Output of a DFT surrogate for known or invented materials

When Y6Co2Ge5 (C2/m) is calculated with ML-r2SCAN, the R at the reflectance dip is 41.3 %.